Surrogate-model predictions

Compound  Symmetry  Case  Theory  Remark  Result
3C-silicon carbide  -  complex formed by a Ge substitutional on Si and an interstitial F atom (Ge_Si–F_i)  ML-HSE06 hybrid DFT  shallow levels aren't counted  (+/-) transition level above the valence band 0.78 eV
monoclinic hafnium oxide  P21/c, No. 14  complex formed by a F substitutional on O and an interstitial Ni atom (F_O–Ni_i)  ML-estimated HSE06 hybrid DFT  -  Eb (energy cost of separating the pair) for neutral pair from neutral constituents 0.76 eV
GaN (gallium nitride)  -  complex formed by an Y substitutional on Ga and a Zn substitutional on Ga (YGa–ZnGa)  estimated HSE06 hybrid DFT  shallow levels aren't counted  acceptor ionization energy (0/-) 0.4 eV
Si (silicon)  -  complex formed by an interstitial K atom and an interstitial Mn atom (K_i–Mn_i)  ML-HSE06 hybrid DFT  shallow levels aren't counted  (2+/+) double donor level above the valence band 0.68 eV